A fitted model's guesses for known or invented materials (not simulated directly):

Q: What does ML-DFT-r2SCAN give for SSe₂Zn₃ (space group Cc)?
A: The energy separation between the two highest valence bands is 0.001 eV.

Task: estimate the ML-r2SCAN+rVV10 result for Cl₇In₃Te (space group Cm).
Answer: energy separation between the two highest valence bands 0.038 eV

Q: What does ML-DFT-r2SCAN give for Ba₂Mg₂OP₂ (space group I4/mmm)?
A: The energy separation between the two highest valence bands is 0.001 eV.

Q: What does ML-r2SCAN+rVV10 give for BaK₂Se₆SnZn₂ (space group P4/mmm)?
A: The energy separation between the two highest valence bands is 0.008 eV.

Task: estimate the ML-DFT-r2SCAN result for F₅Li₂OV (space group I4mm).
Answer: energy separation between the two highest valence bands 0.003 eV

Task: estimate the ML-DFT-r2SCAN result for Ca₃GeHg₉O₃₄Po₇Pt₆ (space group P1̄).
Answer: energy separation between the two highest valence bands 0.071 eV

Q: What does ML-r2SCAN+rVV10 give for C8H16Br2S2Se (space group C2/c)?
A: The energy separation between the two highest valence bands is 0.003 eV.

Q: What does ML-r2SCAN+rVV10 give for C8H8HoNO9 (space group P-1)?
A: The energy separation between the two highest valence bands is 0.051 eV.

Task: estimate the ML-DFT-r2SCAN result for LuO₆PbTa (space group P3̄1c).
Answer: energy separation between the two highest valence bands 0.000 eV

Task: estimate the ML-DFT-r2SCAN result for CaIr₃Sb₃Ta₂ (space group Cc).
Answer: energy separation between the two highest valence bands 0.038 eV

Task: estimate the ML-DFT-r2SCAN result for Cu₄Ge₇O₄₆Se₉Zn₃ (space group P2/m).
Answer: energy separation between the two highest valence bands 0.009 eV

Q: What does ML-DFT-r2SCAN give for AlBaGeH (space group P3m1)?
A: The energy separation between the two highest valence bands is 0.006 eV.

Q: What does ML-DFT-r2SCAN give for Ag₂GeMgO₄ (space group P1̄)?
A: The energy separation between the two highest valence bands is 0.104 eV.

Q: What does ML-DFT-r2SCAN give for AsO₆SnY (space group P3̄1c)?
A: The energy separation between the two highest valence bands is 0.001 eV.

Q: What does ML-DFT-r2SCAN give for BaO₈P₂Sn (space group C2/m)?
A: The energy separation between the two highest valence bands is 0.132 eV.

Task: estimate the ML-r2SCAN+rVV10 result for Mg₃Sb₂Te₆ (space group R3̄m).
Answer: energy separation between the two highest valence bands 0.446 eV